Compound  Theory  Remark  E_form [eV per atom]
amorphous 69.1HfO2–23.5Ta2O5–7.4SiO2 (mol%)  ML-r2SCAN+rVV10  a learned potential made the glass  -3.40
amorphous Hf57Si25Mg13Y5 oxide  ML-r2SCAN+rVV10  a learned potential made the glass  -3.46
a-Ba25As16Sn15S44  ML-r2SCAN+rVV10  a learned potential made the glass  -1.06
amorphous Fe83Co10Cr7  ML-DFT-r2SCAN  a learned potential made the glass  0.16
amorphous Se67Zn33 oxide  ML-r2SCAN+rVV10  a learned potential made the glass  -1.25
amorphous 67.7ZnO–18PbO–5.8B2O3–8.5TiO2 (mol%)  ML-r2SCAN+rVV10  a learned potential made the glass  -1.86
a-B43Y29Mo17La11 (1.914 g/cc)  ML-r2SCAN+rVV10  a learned potential made the glass  -0.03
amorphous 35.2La2O3–43.8HfO2–21.1Nb2O5 (mol%)  ML-r2SCAN+rVV10  a learned potential made the glass  -3.54